These calculated values have been blurred a little, so none is exact.

Property: band offset CBM(CdTe) − CBM(Hg0.3125Cd0.6875Te); system: Hg0.3125Cd0.6875Te/CdTe on CdTe(110); approximate HSE06 + SOC value: about 0.31 eV.
For reference, the approximate HSE06 + SOC band offset CBM(In0.9375Ga0.0625As) − CBM(In0.6875Al0.3125As) for In0.6875Al0.3125As/In0.9375Ga0.0625As on InP(001) is -0.31 eV.
Approximate HSE06 + SOC | the CdS0.1875Se0.8125/Hg0.125Cd0.875Se heterojunction, strained to ZnTe (001) | band offset CBM(Hg0.125Cd0.875Se) − CBM(CdS0.1875Se0.8125) | -0.05 eV
Applied to In0.9375Ga0.0625P/In0.5625Ga0.4375As on In0.9375Ga0.0625P(001), approximate HSE06 + SOC gives the band offset CBM(In0.5625Ga0.4375As) − CBM(In0.9375Ga0.0625P) as about -0.28 eV.
